Surrogate-model predictions (not first-principles results)

- orthorhombic CaGaSn2 (No. 33): ML-DFT-r2SCAN bulk modulus 43.5 GPa
- orthorhombic CsBaCuO2 (No. 62): ML-r2SCAN+U bulk modulus 39.8 GPa